Task: estimate the ML-r2SCAN+rVV10 result for Ca(100) (Fm-3m)/GaSe(0001) (P-6m2) (remark: this method failed a lab check).
Answer: W_sep 1.24 J/m^2